{"formula": "AgN2O12ReU(011) slab", "sg": "Pmc2_1", "case": "from the bulk band edges", "xc": "ML-r²SCAN+U", "ionization potential [eV]": 7.9}
{"formula": "Mg2Nb2O7", "sg": "Cmc21", "case": "(010) surface, from the bulk band edges", "xc": "ML-r2SCAN", "ionization potential [eV]": 7.4}
{"formula": "Ca2CdS2Se(110) slab", "sg": "Cmc2_1", "case": "from the bulk band edges", "xc": "ML-r2SCAN", "ionization potential [eV]": 5.9}
{"formula": "RbVF4·2H2O(10-1) slab", "sg": "C2/c", "case": "from the bulk band edges", "xc": "ML-HSE06", "ionization potential [eV]": 5.9}